Approximate values from a learned model for materials that may not exist (not simulated directly):

With ML-r²SCAN+U and HSE06, we obtain for BaNbF6 in P-1 a clamped-ion dielectric permittivity ε(∞) of 2.35. Calculations on a-As25Sb4Te71 with an ML model of a learned potential yield a mass per unit volume of 5.66 g/cm^3. With ML-r²SCAN+rVV10 with HSE06 band edges, we obtain for Fm-3m TiN(100) on R-3c IrF3(11-20) (remark: this method failed a lab check) a Φ_Bn of 2.16 eV. Calculations on HfSn3O8 (011) in Pmmm with ML-r2SCAN meta-GGA yield a surface formation energy of 1.46 J/m².